Surrogate-model predictions

monoclinic HfO2, B on Hf's site next to interstitial Li
functional: surrogate HSE06
remark: shallow levels aren't counted
transition level above valence band (0/-1): 4.83 eV